Calculated results with some random noise added

* wurtzite aluminium nitride (P6₃mc, No. 186), diffusion of interstitial iron, 2+ charge state: approximate r2SCAN (remark: At the highest saddle the closed shell isn't the lowest electronic state; If the spin changes on the way, to 4 unpaired electrons, the barrier in r2SCAN could be as low as 1.30 eV; In HSE06 the form with 4 unpaired electrons is 0.10 eV lower, and its own barrier is 1.11 eV; If the spin changes on the way, to 2 unpaired electrons, the barrier in r2SCAN in the smaller cell could be as low as 1.97 eV) migration barrier (within the (0 0 1) plane) 3.25 eV
* diamond-cubic germanium (Fd-3m, No. 227), diffusion of interstitial nitrogen, 1- charge state: approximate r2SCAN (remark: At the lowest form or the saddle a carrier is only weakly bound, and spreads over much of the supercell) migration barrier (in all three dimensions) 0.72 eV
* wurtzite zinc(II) oxide (P6₃mc, No. 186), Va_{Zn}-mediated Ni_{Zn} diffusion, 2- charge state, unpaired electrons: 2: approximate r2SCAN migration barrier (within the (0 0 1) plane) 0.78 eV
* fluorite-type cobalt disilicide (Fm-3m, No. 225), Va_{Si}-mediated As_{Si} diffusion: approximate r2SCAN migration barrier (in all three dimensions) 1.91 eV
* polar orthorhombic hafnium dioxide (Pca2₁, No. 29), diffusion of interstitial argon, neutral charge state: approximate r2SCAN migration barrier (along [1 0 0]) 1.94 eV
* Si3N4 (P63/m), Fe migration by the interstitial mechanism, β-phase, charge +1, unpaired electrons: 3: approximate r2SCAN migration barrier (along [0 0 1]) 0.14 eV
* cuprite dicopper oxide (Pn-3m, No. 224), diffusion of interstitial hafnium, 2+ charge state: approximate r2SCAN (remark: At the lowest form or the saddle a carrier is only weakly bound, and spreads over much of the supercell; The lowest form's or the saddle's largest moves, in the smaller cell and then in HSE06, add up to over 0.8 Å, so HSE06's value is less sure; At the highest saddle the closed shell isn't the lowest electronic state) migration barrier (in all three dimensions) 0.31 eV
* rhombohedral lanthanum aluminum oxide (R-3c, No. 167), diffusion of interstitial germanium, 4+ charge state: approximate r2SCAN migration barrier (along [1 2 -1]) 1.63 eV
* zinc-blende ZnS (F-43m, No. 216), diffusion of interstitial gold, 1+ charge state: approximate r2SCAN migration barrier (in all three dimensions) 0.07 eV
* α-quartz germanium oxide (P3₁21, No. 152), diffusion of interstitial hafnium, 2+ charge state: approximate r2SCAN (remark: The program warned of excitonic_instability at the lowest form or on the highest hop, so an electronic state may not be the lowest; At the highest saddle the closed shell isn't the lowest electronic state) migration barrier (along [0 0 1]) 2.48 eV
* bulk 2H-molybdenum(IV) sulfide (P6₃/mmc, No. 194), diffusion of interstitial boron, 1- charge state: approximate r2SCAN migration barrier (within the (0 0 1) plane) 1.64 eV
* bixbyite indium sesquioxide (Ia-3, No. 206), diffusion of interstitial gold, 3+ charge state: approximate r2SCAN migration barrier (in all three dimensions) 1.46 eV
* InGaZnO4 (P2/m), Sn migration by the interstitial mechanism, ordered crystalline, charge +4: approximate r2SCAN (remark: In r2SCAN a form with the displaced host atom further from the guest, or the host further rearranged, lies up to 0.9 eV below the lowest compact form) migration barrier (along [0 1 0]) 1.41 eV
* fluorite-type calcium difluoride (Fm-3m, No. 225), Va_{Ca}-mediated In_{Ca} diffusion, 1- charge state: approximate r2SCAN migration barrier (in all three dimensions) 2.67 eV
* Al2O3 (C2/m), Mg migration by the vacancy mechanism, θ-phase, on Al's site, paired with a vacancy of Al, charge -4: approximate r2SCAN migration barrier (along [0 1 0]) 2.66 eV
* 3C-carborundum (F-43m, No. 216), Va_{Si}-mediated N_{Si} diffusion, 1- charge state, unpaired electrons: 2: approximate r2SCAN migration barrier (in all three dimensions) 5.94 eV